| Crystal | Space group | Functional | Sunlight absorbed by an opaque piece [%] |
|---|---|---|---|
| Y2Pd3Ga5 | Ibam | ML-r2SCAN | 41 |
| orthorhombic YNiCo4 | Cmcm | ML-r2SCAN | 35 |
| orthorhombic IrCaGa3 | Cmcm | ML-r2SCAN | 42 |
| tetragonal Sr2Ir4GeSb3 | P-4m2 | ML-r2SCAN | 44 |
| monoclinic Ba2YZrSb4 | P2/m | ML-r2SCAN | 61 |
| tetragonal MoPd14Cu | P4/mmm | ML-r2SCAN | 26 |
| monoclinic La4Si3IrPtAu | C2 | ML-r2SCAN | 48 |
| orthorhombic Ta2CuGe3 | Imm2 | ML-r2SCAN | 47 |